Estimates for ideal, clean interfaces

{"formula": "TiAl(101) bonded to Ta-terminated Ta2N(10−11)", "xc": "ML-predicted r2SCAN+rVV10", "remark": "this method has passed no lab check, and failed one on pairs that react", "work of separation (WoS) [J m⁻²]": 4.15}
{"formula": "Pm-3m YbHg(110) on P4/nmm ThOS(001)", "xc": "ML-predicted r2SCAN+rVV10", "remark": "this method failed a lab check: work of separation", "work of interfacial separation [J m⁻²]": 1.14}
{"formula": "Co2MnGa(110) deposited on MgI2(01-11)", "xc": "ML-predicted r2SCAN+rVV10", "remark": "this method failed a lab check: work of separation", "work of interfacial separation [J m⁻²]": 0.67}
{"formula": "Pm-3m YZn(110) on Pm-3n Mo3Si(100)", "xc": "ML-predicted r2SCAN+rVV10", "work of interfacial separation [J m⁻²]": 3.23}